Compound; Theory; Remark; Interfacial work of separation [J m-2]
Cr(110) on CaWO4(112) (scheelite structure); ML-r²SCAN+rVV10; this method failed a lab check; 1.3
MgTiO3(10−14) with a Rh(111) overlayer; ML-r²SCAN+rVV10; this method failed a lab check; 1.3
TiSi(110) with a Pd(111) overlayer; ML-r²SCAN+rVV10; this method failed a lab check; 4.1
CuAu(101) on La2SiO5(−101) (X1 oxyorthosilicate structure); ML-r²SCAN+rVV10; this method failed a lab check; 0.9